README: all listed values are machine-learned estimates of what the stated method would give and should not be cited as calculations or measurements. Some random noise has been added.

Using estimated HSE, we find that the association energy (energy released on pairing, with all species neutral) for the Cd_Te substitutional defect with substitutional Sb on the Te site as its nearest neighbour in monolayer MoTe₂ is 1.0 eV.
As for the H$_\text{S}$–O$_\text{i}$ complex in zinc blende ZnS, the binding energy (positive if they attract) (between neutral defects) with estimated HSE comes out at about 3.7 eV.
Question: For the nickel–manganese complex (Ni$_{i}$–Mn$_{Al}$) in θ-aluminium oxide, what is the E$_{b}$ (isolated defects minus complex) for neutral defects in estimated HSE? Answer: 0.9 eV.
If you need the binding energy Eb (energy cost of separating the pair) for neutral pair from neutral constituents for the (Mg_La + Mn_La) complex in rhombohedral LaAlO₃, estimated HSE gives 0.7 eV.
